Throughout this document, values are a machine-learned model's estimates of what the named functional would produce, not calculations or measurements. Some random noise has been added.

Checked the ML-estimated HSE06 hybrid DFT binding energy of the complex (neutral pair from neutral constituents, isolated defects minus complex) for In on B's site next to interstitial Mo in h-BN (P63/mmc) and got 1.6 eV.
For reference, the ML-estimated HSE06 hybrid DFT complex binding energy for neutral pair from neutral constituents (positive means attraction) for a vacancy–manganese defect pair (V_Al–Mn_Al) in zinc-blende AlAs (#216) is 1.2 eV.
In the case of the (W_i + Fe_Hf) complex in o-HfO2 (Pca2_1), the pairing energy (neutral defects, positive if bound) from ML-estimated HSE06 hybrid DFT is about 8.8 eV.
With exchange and correlation described by ML-estimated HSE06 hybrid DFT, the complex binding energy (neutral defects, positive if bound) for a boron–gold defect pair (B_i–Au_Ga) in GaSb is about 1.9 eV.
As for the Cr-As pair (Cr_Be–As_O) in wurtzite beryllium oxide, the binding energy (positive if they attract) (between neutral defects) with ML-estimated HSE06 hybrid DFT comes out at 6.83 eV.
The binding energy Eb (neutral pair from neutral constituents, positive = bound) for a native N interstitial neighboring a Bi-on-N substitution (N_i–Bi_N) in zinc-blende BN, according to ML-estimated HSE06 hybrid DFT, is 1.9 eV.
The ML-estimated HSE06 hybrid DFT number for the association energy (positive means attraction) for neutral defects of the Cd_Si–Feᵢ center in sinoite (Si₂N₂O) is 6.17 eV.
Turning to substitutional Ca paired with substitutional Cl in diamond (carbon), the ML-estimated HSE06 hybrid DFT pair binding energy (neutral pair from neutral constituents, positive means attraction) amounts to about 6.93 eV.
Entry for a vacancy–Be defect pair (Va_S–Be_W) in 2H-WS2 (P63/mmc, no. 194): ML-estimated HSE06 hybrid DFT E_b (neutral defects, positive if bound) = 1.4 eV.
Next is a pair made of an Al dopant on a Hf site and a S dopant on an O site in ZrHfO₄ (Pc, no. 7, an ordered alloy), where ML-estimated HSE06 hybrid DFT puts the pair binding energy (energy released on pairing) for neutral pair from neutral constituents at 1.6 eV.
The association energy for neutral pair from neutral constituents (positive = bound) obtained with ML-estimated HSE06 hybrid DFT for the complex formed by a beryllium substitutional on germanium and an interstitial tantalum atom in quartz-type GeO<sub>2</sub> is about 7.0 eV.
When silicon incorporated on the oxygen sublattice adjacent to bismuth incorporated on the cerium sublattice in ceria (CeO2) is treated with ML-estimated HSE06 hybrid DFT, the pair binding energy (neutral pair from neutral constituents, energy released on pairing) is 2.83 eV.
